Machine-learning estimates, not calculations

LaScO3(001)/SiS2(010) stack by ML-estimated r2SCAN+rVV10 → interfacial work of separation 0.33 J m-2